Estimated by a model fitted to DFT

Task: estimate the ML-HSE06 result for the F interstitial adjacent to Li at a site normally held by Si in zinc-blende SiGe [F-43m] (an ordered alloy).
Answer: charge-neutral pair binding energy 1.99 eV

Q: What does estimated HSE06 give for a manganese interstitial beside boron in place of one hafnium atom in monoclinic HfO2?
A: The Fermi-level-dependent binding energy at the host's own trapped hole's level is 1.76 eV.

Q: What does ML-predicted HSE06 give for the P_O-O_i complex in monoclinic ZrO2 [P21/c]?
A: The binding energy for E_F pinned at mid-gap is 4 eV.

Q: What does ML-HSE06 give for a complex of As on the F sublattice and the Ba-on-Ca substitution at nearest-neighbour separation in CaF2 [Fm-3m] (remark: shallow levels aren't counted)?
A: The transition level above valence band (+6/+4) is 1.11 eV.

Task: estimate the surrogate HSE06 hybrid DFT result for substitutional vanadium neighboring interstitial O in carbon [Fd-3m] (remark: shallow levels aren't counted).
Answer: trap level E_t − E_v (0/−) 2.94 eV

Q: What does ML-r2SCAN give for Mo in interstitial configuration in charge state 0 in SnO (tetragonal)?
A: The rate-limiting migration barrier is 1.14 eV.

Q: What does ML-estimated HSE06 give for substitutional indium on the titanium sublattice next to a sodium atom occupying a strontium site in tetragonal SrTiO3 [I4/mcm] (remark: shallow levels aren't counted)?
A: The depth of the -1/-2 level below the CBM is 2.87 eV.

Task: estimate the ML-estimated r2SCAN result for Mn interstitial in the +2 charge state in rhombohedral LiTaO3.
Answer: migration barrier 1.44 eV

Q: What does estimated HSE06 give for Ba on the Hf site next to F in place of one O atom in hafnon, HfSiO4?
A: The charge-neutral pair binding energy is 5.81 eV.

Q: What does ML-estimated HSE06 give for the Mn_Ga-C_i complex in zinc-blende GaSb [F-43m]?
A: The binding energy evaluated at the conduction band's bottom is 0.31 eV.

Q: What does ML-r2SCAN give for substitutional Mo on the C sublattice diffusing with a C vacancy in charge state +1 in 4H-SiC?
A: The long-range migration barrier is 5.34 eV.

Q: What does estimated HSE06 give for the Cd_Sn substitutional defect and the Sn monovacancy on neighbouring sites in tetragonal rutile SnO2 (remark: shallow levels aren't counted)?
A: The transition level above valence band (-2/-3) is 2.83 eV.

Q: What does ML-estimated HSE06 give for the Hf_Ga substitutional defect adjacent to the Cl_P substitutional defect in zinc-blende GaP?
A: The defect-pair binding energy for Cl_P(+2) + Hf_Ga(+1) → Cl_P–Hf_Ga(+3) is -0.7 eV.

Q: What does estimated HSE06 give for substitutional Y on the Ga sublattice paired with a Ga vacancy in alpha-GaN (remark: shallow levels aren't counted)?
A: The -1/-2 ionization level above the VBM is 1.8 eV.

Task: estimate the ML-estimated r2SCAN result for Nb_Ga with a neighbouring V_Ga [-1] in Ga2O3 [C2/m] (β-phase).
Answer: diffusion barrier 2.62 eV

Q: What does surrogate HSE06 give for the first-neighbour pair formed by substitutional Zn on the Si site and one In atom in place of a host Si atom in silicon?
A: The binding energy (positive if they attract) (In_Si(0) + Zn_Si(+1) → In_Si–Zn_Si(+1)) is 1.47 eV.

Task: estimate the ML-HSE06 result for an Al_Zn substitution next to the selenium vacancy in zinc-blende ZnSe [F-43m].
Answer: binding energy (positive if they attract) (between neutral defects) 0.03 eV

Q: What does estimated HSE06 give for the first-neighbour pair formed by Te on the O sublattice and interstitial K in Cu2O [Pn-3m]?
A: The complex binding energy with E_F at the valence band's top is -0.1 eV.

Task: estimate the estimated HSE06 result for substitutional Ca on the Al site directly beside the F_As substitutional defect in zinc-blende AlAs.
Answer: association energy for Ca_Al(-1) + F_As(0) → Ca_Al–F_As(-1) 1.41 eV

Q: What does surrogate HSE06 give for a complex of Al substituting for Si and one Nb atom in place of a host Si atom at nearest-neighbour separation in beta-Si3N4 [P63/m] (remark: shallow levels aren't counted)?
A: The transition level for -1/-2 relative to the VBM is 4.74 eV.

Q: What does ML-HSE06 give for the P_Ge-C_i pair in rutile GeO2?
A: The binding energy of the +1 complex is 1.22 eV.

Q: What does ML-estimated HSE06 give for the first-neighbour pair formed by substitutional Mn on the Al site and a single P atom replacing N in wurtzite AlN?
A: The energy gain upon Mn_Al(0) + P_N(0) → Mn_Al–P_N(0) is 0.84 eV.

Task: estimate the ML-estimated HSE06 result for the 1NN complex of Ni on the Zn sublattice with substitutional La on the Zn site in zinc-blende ZnTe.
Answer: complex binding energy, La_Zn(+1) + Ni_Zn(-1) → La_Zn–Ni_Zn(0) 0.36 eV

Task: estimate the ML-estimated HSE06 result for a nearest-neighbor pair of substitutional lutetium on the hafnium sublattice and beryllium at a zirconium site in Hf0.5Zr0.5O2 in hafnia's polar orthorhombic form, with Hf and Zr in alternate (001) planes.
Answer: binding energy of the complex formed via Be_Zr(0) + Lu_Hf(-1) → Be_Zr–Lu_Hf(-1) 0.88 eV

Task: estimate the ML-predicted r2SCAN result for substitutional Si on the N sublattice diffusing with a N vacancy in TaN [P-6m2] (WC-type).
Answer: diffusion barrier 5.24 eV

Task: estimate the ML-estimated r2SCAN result for Si migration by the interstitial mechanism in La2O3 [P-3m1] (hexagonal, charge -2).
Answer: migration barrier 1.14 eV

Q: What does ML-HSE06 give for the 1NN complex of a single Li interstitial with one H atom in an interstitial position in crystalline InGaZnO4, with Ga and Zn ordered in rows?
A: The binding energy at E_F = the valence band's top is -0.17 eV.

Task: estimate the ML-estimated HSE06 result for the Be-on-Si substitution as a nearest neighbour of Sn occupying one Si site in α-quartz SiO2 (remark: shallow levels aren't counted).
Answer: transition level above valence band (-1/-2) 3.13 eV

Q: What does ML-estimated HSE06 give for the Cl_O-Cr_i pair in orthorhombic Si2N2O?
A: The binding energy of the complex formed via Cl_O(0) + Cr_i(0) → Cl_O–Cr_i(0) is 1.29 eV.

Task: estimate the ML-HSE06 result for a nearest-neighbor pair of a Li interstitial and interstitial H in wurtzite ZnO [P63mc].
Answer: association energy for H_i(+1) + Li_i(+1) → H_i–Li_i(+2) -0.34 eV

Q: What does ML-HSE06 give for the Sn_W-Co_i pair in tungstenite (WS2) [P63/mmc]?
A: The binding energy (Fermi level at mid-gap) is 1.08 eV.

Task: estimate the ML-HSE06 result for a complex of a N_O substitution and S at an O site in θ-Al2O3.
Answer: binding energy (positive if they attract) (N_O(0) + S_O(0) → N_O–S_O(0)) 0.29 eV